{"compound": "Rh3Ir on top of a-ZrO2, with 7 interfacial O atoms per nm²", "method": "ML-r²SCAN", "remark": "a learned potential made the glass; this method failed a lab check", "metal gate effective work function [eV]": 5.85}
{"compound": "crystalline Ti3ScN4 on amorphous HfSiO4 with 2 O/nm² between them", "method": "ML-r²SCAN", "remark": "a learned potential made the glass; this method failed a lab check", "metal gate effective work function [eV]": 4.68}
{"compound": "crystalline SnWN2 on amorphous Al2O3 with 2 O/nm² between them", "method": "ML-r²SCAN", "remark": "a learned potential made the glass; this method failed a lab check", "metal gate effective work function [eV]": 4.51}
{"compound": "largely disordered TiZn on amorphous ZrO2 with 7 O/nm² between them", "method": "ML-r²SCAN", "remark": "a learned potential made the glass; this method failed a lab check", "metal gate effective work function [eV]": 3.81}